Surrogate-model predictions

Within ML-estimated r2SCAN+rVV10, Si(111) covered by MoP(10-10) (remark: this method failed a lab check: work of separation) is found to have an ideal work of separation (W_sep) of 2.35 J/m2.
Within ML-estimated r2SCAN+rVV10, body-centered cubic W(100) covered by Hf5Ge3(10-10) is found to have an ideal work of separation (W_sep) of 5.31 J/m2.
Within ML-estimated r2SCAN+rVV10, Ni3Si(110) covered by CoGe(110) is found to have an ideal work of separation (W_sep) of 3.83 J/m2.
Within ML-estimated r2SCAN+rVV10, Y3TaO7(110) covered by GaS(0001) is found to have an ideal work of separation (W_sep) of 0.5 J/m2.
Ac(111) covered by Os(0001) was studied in ML-estimated r2SCAN+rVV10, where its ideal work of separation (W_sep) equals 3.38 J/m2.
cubic CdS(110) covered by CaMg2Sb2(0001) was studied in ML-estimated r2SCAN+rVV10, where its ideal work of separation (W_sep) equals 0.86 J/m2.
LaYO3(100) covered by Ag2F(10-10) was studied in ML-estimated r2SCAN+rVV10 (remark: this method failed a lab check: work of separation), where its ideal work of separation (W_sep) equals 1.72 J/m2.
TaSi2(0001) covered by Li(100) was studied in ML-estimated r2SCAN+rVV10, where its ideal work of separation (W_sep) equals 1.95 J/m2.
TiSi2(021) [Cmcm] covered by Ir2Si(001) was studied in ML-estimated r2SCAN+rVV10, where its ideal work of separation (W_sep) equals 4.13 J/m2.
Within ML-estimated r2SCAN+rVV10, IrO2(100) covered by PtSn2(110) is found to have an ideal work of separation (W_sep) of 1.95 J/m2.
OsP2(001) covered by LaCuO2(01-12) was studied in ML-estimated r2SCAN+rVV10, where its ideal work of separation (W_sep) equals 1.35 J/m2.
Within ML-estimated r2SCAN+rVV10, Pm-3m Pd3Sn(100) on I41md TaP(001) is found to have an ideal work of separation (W_sep) of 4.73 J/m2.
Within ML-estimated r2SCAN+rVV10, Si3Ge(112) [diamond structure (110)] covered by CaAg(001) (remark: this method failed a lab check: work of separation) is found to have an ideal work of separation (W_sep) of 2.2 J/m2.
Within ML-estimated r2SCAN+rVV10, Pd20Te7(11-20) covered by TiO(001) is found to have an ideal work of separation (W_sep) of 2.44 J/m2.
I41md NbAs(101) on Cmcm ScGe(001) was studied in ML-estimated r2SCAN+rVV10, where its ideal work of separation (W_sep) equals 2.16 J/m2.
LaAsTe(101) covered by Y5Ge3(10-10) was studied in ML-estimated r2SCAN+rVV10 (remark: this method failed a lab check: work of separation), where its ideal work of separation (W_sep) equals 1.43 J/m2.
YMg(100) covered by Cu(100) was studied in ML-estimated r2SCAN+rVV10, where its ideal work of separation (W_sep) equals 2.63 J/m2.
the Ta2C(01−11) (anti-CdI2 structure)/La(001) interface was studied in ML-estimated r2SCAN+rVV10 (remark: this method has passed no lab check, and failed one on pairs that react), where its separation work equals 2.55 J/m2.
Within ML-estimated r2SCAN+rVV10, HoN(100) covered by ZrAl3(001) (remark: this method failed a lab check: work of separation) is found to have an ideal work of separation (W_sep) of 1.73 J/m2.
the ZnGa2O4(001) (spinel structure)/Rh(111) interface was studied in ML-estimated r2SCAN+rVV10 (remark: this method failed a lab check: a work of adhesion's change between two substrates), where its separation work equals 1.43 J/m2.
Within ML-estimated r2SCAN+rVV10, the Sc2Si2O7(110) (thortveitite structure)/Tl(0001) interface (remark: this method failed a lab check: a work of adhesion's change between two substrates) is found to have a separation work of 0.4 J/m2.
BaAl2O4(0001) covered by Pd(100) was studied in ML-estimated r2SCAN+rVV10 (remark: this method failed a lab check: work of separation), where its ideal work of separation (W_sep) equals 1.34 J/m2.
In(110) covered by HoTl(100) was studied in ML-estimated r2SCAN+rVV10, where its ideal work of separation (W_sep) equals 2.08 J/m2.
Pmmn Ag3Sn(100) on P-3m1 ZrSe2(0001) was studied in ML-estimated r2SCAN+rVV10 (remark: this method failed a lab check: work of separation), where its ideal work of separation (W_sep) equals 0.58 J/m2.
Within ML-estimated r2SCAN+rVV10, Sb(0001) covered by Ta2B(211) is found to have an ideal work of separation (W_sep) of 1.98 J/m2.
Within ML-estimated r2SCAN+rVV10, AcH2(111) covered by HoRh(111) is found to have an ideal work of separation (W_sep) of 2.12 J/m2.
Sr3P2O8(0001) covered by InBr(010) was studied in ML-estimated r2SCAN+rVV10, where its ideal work of separation (W_sep) equals 0.44 J/m2.
BaSe(100) covered by Ga3PO7(11-20) was studied in ML-estimated r2SCAN+rVV10, where its ideal work of separation (W_sep) equals 1.67 J/m2.
Within ML-estimated r2SCAN+rVV10, Pm-3n W(100) on F-43m BeS(110) (remark: this method failed a lab check: work of separation) is found to have an ideal work of separation (W_sep) of 2.05 J/m2.
Cmcm TaB(111) on P42/mnm MgF2(110) was studied in ML-estimated r2SCAN+rVV10 (remark: this method failed a lab check: work of separation), where its ideal work of separation (W_sep) equals 0.86 J/m2.
Within ML-estimated r2SCAN+rVV10, P63/mmc InSe(0001) on R-3m BaSiF6(11-20) is found to have an ideal work of separation (W_sep) of 0.2 J/m2.
BaMoO4(001) covered by Rh(110) was studied in ML-estimated r2SCAN+rVV10 (remark: this method failed a lab check: work of separation), where its ideal work of separation (W_sep) equals 1.17 J/m2.